Values estimated by a neural network for materials that may not exist.

compound; space group; system; theory; remark; defect formation energy E^f for a mid-gap Fermi level [eV]
KNa2P3O9; P-1; interstitial H, in the growth that favours it most; ML-r2SCAN with HSE06 band edges; further charges may be stable; 1.43